non-crystalline Ge<sub>12</sub>As<sub>25</sub>Se<sub>63</sub> by ML-r2SCAN+D3 (remark: a learned potential made the glass) → formation energy per atom -0.08 eV atom⁻¹
non-crystalline 83SiO<sub>2</sub>–17MgO (mol%) by ML-r²SCAN (remark: a learned potential made the glass) → formation energy per atom -2.91 eV atom⁻¹
non-crystalline Si<sub>0.38</sub>Ta<sub>0.3</sub>La<sub>0.23</sub>Y<sub>0.09</sub>O<sub>1.374</sub>N<sub>0.41</sub> by ML-r²SCAN (remark: a learned potential made the glass) → formation energy per atom -2.74 eV atom⁻¹
amorphous Te66Al34 oxynitride with 23% N by ML-r²SCAN (remark: a learned potential made the glass) → formation energy per atom -1.66 eV atom⁻¹
non-crystalline As<sub>57</sub>Ga<sub>4</sub>S<sub>28</sub>Se<sub>11</sub> by ML-r2SCAN+D3 (remark: a learned potential made the glass) → formation energy per atom -0.04 eV atom⁻¹
non-crystalline Sb<sub>25</sub>Ga<sub>16</sub>Ge<sub>11</sub>Te<sub>48</sub> by ML-r2SCAN+D3 (remark: a learned potential made the glass) → formation energy per atom -0.07 eV atom⁻¹
non-crystalline 46.5La<sub>2</sub>O<sub>3</sub>–28.9Al<sub>2</sub>O<sub>3</sub>–24.6SiO<sub>2</sub> (mol%) by ML-r²SCAN (remark: a learned potential made the glass) → formation energy per atom -3.43 eV atom⁻¹
amorphous Si82V18 oxynitride with 26% N by ML-r²SCAN (remark: a learned potential made the glass) → formation energy per atom -2.31 eV atom⁻¹
non-crystalline 82.4GeO<sub>2</sub>–17.6Ta<sub>2</sub>O<sub>5</sub> (mol%) by ML-r²SCAN (remark: a learned potential made the glass) → formation energy per atom -2.38 eV atom⁻¹
non-crystalline As<sub>18</sub>Si<sub>7</sub>S<sub>75</sub> by ML-r2SCAN+D3 (remark: a learned potential made the glass) → formation energy per atom -0.13 eV atom⁻¹
non-crystalline 63.9SiO<sub>2</sub>–30.6Al<sub>2</sub>O<sub>3</sub>–5.4Ta<sub>2</sub>O<sub>5</sub> (mol%) by ML-r²SCAN (remark: a learned potential made the glass) → formation energy per atom -2.99 eV atom⁻¹
non-crystalline As<sub>15</sub>Ga<sub>5</sub>Se<sub>80</sub> by ML-r2SCAN+D3 (remark: a learned potential made the glass) → formation energy per atom -0.02 eV atom⁻¹
non-crystalline Si<sub>31</sub>As<sub>13</sub>Se<sub>40</sub>S<sub>16</sub> by ML-r2SCAN+D3 (remark: a learned potential made the glass) → formation energy per atom -0.34 eV atom⁻¹
non-crystalline 64.9SiO<sub>2</sub>–31.1Sc<sub>2</sub>O<sub>3</sub>–4.1La<sub>2</sub>O<sub>3</sub> (mol%) by ML-r²SCAN (remark: a learned potential made the glass) → formation energy per atom -3.31 eV atom⁻¹
non-crystalline La<sub>0.75</sub>Si<sub>0.25</sub>O<sub>1.415</sub>N<sub>0.14</sub> by ML-r²SCAN (remark: a learned potential made the glass) → formation energy per atom -3.27 eV atom⁻¹
amorphous Mg47Si42Sr11 oxide by ML-r²SCAN (remark: a learned potential made the glass) → formation energy per atom -2.99 eV atom⁻¹
amorphous Te44Si7Sb12S37 by ML-r2SCAN+D3 (remark: a learned potential made the glass) → formation energy per atom -0.15 eV atom⁻¹
non-crystalline As<sub>27</sub>Ge<sub>24</sub>S<sub>49</sub> by ML-r2SCAN+D3 (remark: a learned potential made the glass) → formation energy per atom -0.13 eV atom⁻¹
non-crystalline Ge<sub>29</sub>Si<sub>6</sub>Sb<sub>4</sub>S<sub>42</sub>Se<sub>19</sub> by ML-r2SCAN+D3 (remark: a learned potential made the glass) → formation energy per atom -0.28 eV atom⁻¹
non-crystalline Ge<sub>25</sub>As<sub>4</sub>S<sub>71</sub> by ML-r2SCAN+D3 (remark: a learned potential made the glass) → formation energy per atom -0.21 eV atom⁻¹
non-crystalline Ti<sub>0.59</sub>Ge<sub>0.41</sub>O<sub>1.66</sub>N<sub>0.226</sub> by ML-r²SCAN (remark: a learned potential made the glass) → formation energy per atom -2.35 eV atom⁻¹
non-crystalline 73.4SiO<sub>2</sub>–26.6Ta<sub>2</sub>O<sub>5</sub> (mol%) by ML-r²SCAN (remark: a learned potential made the glass) → formation energy per atom -2.92 eV atom⁻¹
non-crystalline Ga<sub>11</sub>Ge<sub>8</sub>Se<sub>81</sub> by ML-r2SCAN+D3 (remark: a learned potential made the glass) → formation energy per atom -0.15 eV atom⁻¹
amorphous Ge43As16S33Se8 by ML-r2SCAN+D3 (remark: a learned potential made the glass) → formation energy per atom -0.09 eV atom⁻¹
amorphous As79Y21 oxide by ML-r²SCAN (remark: a learned potential made the glass) → formation energy per atom -2.20 eV atom⁻¹
amorphous Si58La38Ti4 oxynitride with 33% N by ML-r²SCAN (remark: a learned potential made the glass) → formation energy per atom -2.61 eV atom⁻¹
non-crystalline As<sub>44</sub>Sb<sub>10</sub>S<sub>46</sub> by ML-r2SCAN+D3 (remark: a learned potential made the glass) → formation energy per atom -0.04 eV atom⁻¹
non-crystalline Sb<sub>29</sub>Si<sub>7</sub>Ge<sub>8</sub>Te<sub>56</sub> by ML-r2SCAN+D3 (remark: a learned potential made the glass) → formation energy per atom 0.02 eV atom⁻¹
non-crystalline 67.5SiO<sub>2</sub>–27.4La<sub>2</sub>O<sub>3</sub>–5.1TiO<sub>2</sub> (mol%) by ML-r²SCAN (remark: a learned potential made the glass) → formation energy per atom -3.32 eV atom⁻¹
amorphous Sb15Ge12Se15S58 by ML-r2SCAN+D3 (remark: a learned potential made the glass) → formation energy per atom -0.15 eV atom⁻¹
amorphous Si35Mg34Y26Al5 oxide by ML-r²SCAN (remark: a learned potential made the glass) → formation energy per atom -3.19 eV atom⁻¹
non-crystalline 66.3SiO<sub>2</sub>–14.3La<sub>2</sub>O<sub>3</sub>–13.7SrO–5.7TiO<sub>2</sub> (mol%) by ML-r²SCAN (remark: a learned potential made the glass) → formation energy per atom -3.22 eV atom⁻¹